Estimates, from a fitted model

For each compound: ML-estimated atomic volume [Å³ per atom]; ML-estimated highest phonon frequency [THz]; ML-estimated melting point [kelvin]
CsCuHMoO5: 15.77, 57.3, 1021
SrSiP2O8: 11.65, 37.5, 1387
Rb2Cr2H4Se3O18: 14.24, 55.1, 551
SmSCl: 23.9, 9.16, 1444
CuAs2: 18.39, 8.04, 863
Pr4In21Ni10: 20.0, 6.69, 1214
MgSr2Rh2: 24.3, 7.42, 1052
Fe3Re1.4C0.6H10NO7: 9.41, 84.1, 767
Ba0.95Sr0.05 (Im-3m): 62.5, 2.89, 975
Ho2Se4O11: 14.64, 26.8, 998
SnPtC: 16.34, 19.8, 1223
EuCu2As1.92P0.08: 18.58, 6.80, 1352
Fe3OF5: 11.63, 17.8, 1277
Hg4I6DyFO6 (C2/m): 24.7, 19.9, 888
Al4Hg11Sb4Br16: 32.0, 10.6, 558
B2WF4O2: 14.00, 43.4, 690
RbTe2O6: 14.97, 23.3, 1312
Na2LiP3Cl8O13: 17.92, 35.1, 438
Cs2SbCl5O: 30.4, 20.5, 665
Ho2IO: 22.2, 11.5, 1759
MgIn3 (Pm-3m): 24.4, 4.91, 606
SrAg2P2: 20.3, 9.91, 1311
Ba2SrPd3O6: 16.19, 18.7, 1699
I2O7: 14.39, 27.3, 465